Values estimated by a neural network for possibly hypothetical materials (not first-principles results).

Task: estimate the ML-r2SCAN with HSE06's shift result for non-crystalline Hf$_{0.8}$Al$_{0.1}$Y$_{0.06}$La$_{0.04}$O$_{1.9}$ (remark: a learned potential made the glass; this method failed a lab check).
Answer: estimated optical band gap (Tauc) 5.5 eV

Task: estimate the ML-r2SCAN with HSE06's shift result for non-crystalline As$_{0.28}$Te$_{0.72}$ (remark: a learned potential made the glass; this method failed a lab check).
Answer: estimated optical band gap (Tauc) 0.6 eV

Q: What does ML-r2SCAN with HSE06's shift give for non-crystalline Sc$_{0.07}$Ge$_{0.41}$Sb$_{0.05}$Te$_{0.47}$ (remark: a learned potential made the glass; this method failed a lab check)?
A: The estimated optical band gap (Tauc) is 0.5 eV.

Task: estimate the ML-r2SCAN with HSE06's shift result for non-crystalline La$_{0.62}$Hf$_{0.38}$O$_{1.69}$ (remark: a learned potential made the glass; this method failed a lab check).
Answer: estimated optical band gap (Tauc) 5.3 eV

Q: What does ML-r2SCAN with HSE06's shift give for non-crystalline SiAlCaO$_{x}$N$_{y}$ (Si:Al:Ca = 42:41:17, O:N = 50:50) (remark: a learned potential made the glass; this method failed a lab check)?
A: The estimated optical band gap (Tauc) is 4.9 eV.

Q: What does ML-r2SCAN with HSE06's shift give for non-crystalline In$_{0.15}$Sb$_{0.59}$Te$_{0.26}$ (remark: a learned potential made the glass; this method failed a lab check)?
A: The estimated optical band gap (Tauc) is 0.3 eV.

Task: estimate the ML-r2SCAN with HSE06's shift result for non-crystalline Hf$_{0.62}$La$_{0.25}$Si$_{0.13}$O$_{1.875}$ (remark: a learned potential made the glass; this method failed a lab check).
Answer: estimated optical band gap (Tauc) 5.6 eV

Task: estimate the ML-r2SCAN with HSE06's shift result for non-crystalline Ge$_{0.17}$Sb$_{0.05}$Se$_{0.78}$ (remark: a learned potential made the glass; this method failed a lab check).
Answer: estimated optical band gap (Tauc) 1.6 eV

Task: estimate the ML-r2SCAN with HSE06's shift result for non-crystalline Hf$_{0.57}$Y$_{0.36}$Sr$_{0.07}$O$_{1.75}$ (remark: a learned potential made the glass; this method failed a lab check).
Answer: estimated optical band gap (Tauc) 5.5 eV

Task: estimate the ML-r2SCAN with HSE06's shift result for non-crystalline Lu$_{0.65}$La$_{0.14}$B$_{0.11}$Si$_{0.1}$O$_{1.55}$ (remark: a learned potential made the glass; this method failed a lab check).
Answer: estimated optical band gap (Tauc) 5.5 eV

Task: estimate the ML-r2SCAN with HSE06's shift result for glassy (ZrO2)0.621(La2O3)0.159(Al2O3)0.124(Nb2O5)0.097 (remark: a learned potential made the glass; this method failed a lab check).
Answer: estimated optical band gap (Tauc) 4.7 eV

Task: estimate the ML-r2SCAN with HSE06's shift result for non-crystalline La$_{0.14}$As$_{0.25}$Se$_{0.61}$ (remark: a learned potential made the glass; this method failed a lab check).
Answer: estimated optical band gap (Tauc) 1.7 eV

Task: estimate the ML-r2SCAN with HSE06's shift result for non-crystalline SiBO$_{x}$N$_{y}$ (Si:B = 63:37, O:N = 45:55) (remark: a learned potential made the glass; this method failed a lab check).
Answer: estimated optical band gap (Tauc) 4.9 eV

Q: What does ML-r2SCAN with HSE06's shift give for amorphous B54Si46 oxynitride with 35% N (remark: a learned potential made the glass; this method failed a lab check)?
A: The estimated optical band gap (Tauc) is 5.3 eV.

Q: What does ML-r2SCAN with HSE06's shift give for amorphous Zr64Al36 oxide (remark: a learned potential made the glass; this method failed a lab check)?
A: The estimated optical band gap (Tauc) is 5.3 eV.

Q: What does ML-r2SCAN with HSE06's shift give for non-crystalline Si$_{0.53}$Ti$_{0.26}$Mg$_{0.21}$O$_{1.79}$ (remark: a learned potential made the glass; this method failed a lab check)?
A: The estimated optical band gap (Tauc) is 4.6 eV.